According to ML-DFT-r2SCAN, the interchange of one Ge atom and one Mn atom in Ge1 Mn2 in P6_3/mmc (charge: 0) has an energy to exchange two nearby atoms of 1.45 eV. According to ML-r2SCAN+rVV10, As and Bi on each other's sites in ScBiAs2Se6 in P-3m1 (charge: 0) has an energy to exchange two nearby atoms of 0.05 eV. According to ML-DFT-r2SCAN, the interchange of one Zr atom and one Ta atom in Ta2 Zr1 in P6_3/mmc (charge: 0) has an energy to exchange two nearby atoms of 0.17 eV. According to ML-DFT-r2SCAN, the interchange of one Ge atom and one Ga atom in Cu1 Fe2 Ga2 Ge3 Li1 in P4/mmm (charge: 0) has an energy to exchange two nearby atoms of 0.12 eV.